# Output of a DFT surrogate

Ag₈Al₂Mg (C2/m, no. 12) by ML-r2SCAN+rVV10 → net moment 0.00 μB/atom